Compound; Space group; System; Theory; Remark; Result
PtAl2 on ZnO(000-1); -; -; ML-r2SCAN with HSE06 band edges; this method failed a lab check; ΦBn 0.2 eV
Na₂Al₂GeSb; P4mm, #99; (001) surface plane; ML-RPBE; -; RPBE adsorption energy of O 0.0 eV
a-Y₂O₃-MgO-B₂O₃-Ta₂O₅ (molar ratio 52.5:36.1:7.4:4.1); -; -; ML-r2SCAN+rVV10; a learned potential made the glass; formation energy per atom (E_form) -3.5 eV atom⁻¹
V₂WO₇; P6₃/mmc, #194; -; ML-r2SCAN+U; -; ΔEf -2.2 eV atom⁻¹
Tl₈InSb₂; C2/m, #12; (511̄) surface plane; ML-r2SCAN meta-GGA; -; WF 3.8 eV
amorphous Hf0.6La0.4O1.54N0.17 on monolayer MoS2; -; -; ML-r2SCAN with hybrid band edges; "a learned potential made the glass; this method failed a lab check"; CBO (insulator minus the semiconductor) 3.1 eV
a-Si₀.₉In₀.₁O₁.₆₇N₀.₁₉ in contact with GaN; -; -; ML-r2SCAN with hybrid band edges; "a learned potential made the glass; this method failed a lab check"; CBO (insulator minus the semiconductor) 2.5 eV
a-Al₀.₄₂B₀.₂₉La₀.₂₉O₀.₆₄N₀.₅₇; -; -; ML-r2SCAN with HSE06's shift; "a learned potential made the glass; this method failed a lab check"; predicted Tauc gap 4.1 eV
SrAg2SiS4; I-42m; -; ML-r2SCAN meta-GGA; -; ΔEf -1.0 eV atom⁻¹
K0.5Ag0.5Nb0.75Sb0.25O3/PbHf0.25Ti0.75O3 on SrTiO3(001); -; -; an ML model of a dielectric-dependent hybrid + SOC; this method failed a lab check; valence-band offset (first layer minus the second layer) -0.9 eV
In₀.₀₆₂₅Al₀.₁₂₅Ga₀.₈₁₂₅As/InGaAs (12.5% In) heterostructure on a (001) GaAs substrate; -; -; ML-HSE06 + SOC; this method failed a lab check; conduction-band offset (second layer minus the first layer) -0.2 eV
In0.3125Ga0.6875As/AlAs0.375Sb0.625 on InP(001); -; -; ML-HSE06 + SOC; this method failed a lab check; valence-band offset (first layer minus the second layer) 0.0 eV
MgLi₄N₅; C2/m, #12; -; ML-r2SCAN meta-GGA; -; electron-phonon resistivity at 300 K 48 uOhm cm
amorphous Mg44Mo35Ga21 oxide; -; -; ML-r2SCAN meta-GGA; a learned potential made the glass; total dielectric constant (electronic + ionic) 12
Y₄C₅(010) (Pbam)/Zr₅Al₃C(101̄0) (P6₃/mcm); -; -; ML-r2SCAN+rVV10; this method failed a lab check; work of separation 2.8 J m-2
NaSe₃; P2/c, #13; -; ML-HSE06 hybrid DFT; -; ΔEf -0.5 eV atom⁻¹
Zn6Ga; R-3m; (21-31) surface; ML-r2SCAN meta-GGA; -; WF 4.2 eV
Ba5MnP4; Cm; at 300 K; ML-r2SCAN meta-GGA; -; lattice thermal conductivity κl in the absence of isotopic disorder 1.1 W/(m K)
MgV₃AlO₈; Cm, #8; -; ML-r2SCAN+U and HSE06; -; ion-clamped dielectric constant 4.4
a-Al₂O₃ with a crystalline HfNiN₂ overlayer; -; -; ML-r2SCAN meta-GGA; a learned potential made the glass; work of separation with slabs frozen at the interface geometry 1.7 J m-2
Rb2BaUTe4; P2/m; (001) surface, from the bulk band edges; ML-HSE06 hybrid DFT; -; ionization potential (IP) 2.5 eV
Fe(H2AsO4)2·2H2O; P21/c; -; ML-r2SCAN+U+rVV10 and HSE06; -; static dielectric constant κ 5.8
Zr₃TaAl₂; P3̄m1, #164; (101̄3) surface plane; ML-r2SCAN meta-GGA; -; surface formation energy 2.0 J m-2
La4SiTe3; Cmmm; -; ML-r2SCAN+rVV10; -; G-modulus 32 GPa
TlLaTeS; R3̄m, #166; -; ML-r2SCAN+rVV10; -; predicted bandgap energy 1.6 eV
RbNaNdNbO₅; P4/nmm, #129; at 300 K; ML-r2SCAN meta-GGA; -; lattice thermal conductivity κl in the absence of isotopic disorder 2.8 W/(m K)
a-HfO₂ with a crystalline TaWN₂ overlayer, interfacial oxygen 7 nm⁻²; -; -; ML-r2SCAN meta-GGA; "a learned potential made the glass; this method failed a lab check"; effective workfunction Φ_eff 5.1 eV
Cs₂AgAmCl₆; C2/m, #12; -; ML-HSE06 hybrid DFT; -; predicted bandgap energy 2.4 eV
RhGa on 4H-SiC(0001); -; -; ML-r2SCAN meta-GGA; -; areal energy density of the interface 1.5 J m-2
Mo₁₁W₃N₁₄; C2, #5; -; ML-r2SCAN meta-GGA; -; ΔEf -0.5 eV atom⁻¹
Tl₃Ce₂USe₆; C2/m, #12; -; ML-r2SCAN+rVV10; -; incompressibility 40 GPa
Ta₄Si; Fmmm, #69; (113) surface plane; an ML model of the study of adsorption in HSE06+D4 (starting from r2SCAN's structures); -; energy change on sulfur adsorption using the HSE06 hybrid functional with Grimme's D4 dispersion -3.6 eV